Q: What does ML-r²SCAN+rVV10 with HSE06 band edges give for the tetragonal MgAs4(100)/CoAs3(110) (Im-3) interface?
A: The valence band offset E_v(film) − E_v(substrate) is -0.65 eV.

Q: What does ML-r²SCAN+rVV10 with HSE06 band edges give for the hexagonal BN(0001)/NaCl-type KI(110) interface?
A: The valence band offset E_v(film) − E_v(substrate) is -0.75 eV.

Task: estimate the ML-r²SCAN+rVV10 with HSE06 band edges result for the cubic CdSe(110)/tetragonal Ba2SnO4(001) interface.
Answer: valence band offset E_v(film) − E_v(substrate) 1.04 eV

Task: estimate the ML-r²SCAN+rVV10 with HSE06 band edges result for the cubic ZrOS(110)/monoclinic SrBi2O4(100) interface.
Answer: valence band offset E_v(film) − E_v(substrate) 0.55 eV

Q: What does ML-r²SCAN+rVV10 with HSE06 band edges give for Fm-3m Ar(100) on R-3c Ga2O3(01-12)?
A: The valence band offset E_v(film) − E_v(substrate) is -3.26 eV.

Task: estimate the ML-r²SCAN+rVV10 with HSE06 band edges result for the cubic Mg2Ge(110)/orthorhombic GeSe(100) interface.
Answer: valence band offset E_v(film) − E_v(substrate) 0.68 eV

Task: estimate the ML-r²SCAN+rVV10 with HSE06 band edges result for the cubic ThO2(111)/orthorhombic SrCaGe(100) interface.
Answer: valence band offset E_v(film) − E_v(substrate) -4.75 eV

Task: estimate the ML-r²SCAN+rVV10 with HSE06 band edges result for the NaCl-type LiI(100)/cubic Ge(100) interface.
Answer: valence band offset E_v(film) − E_v(substrate) -2.35 eV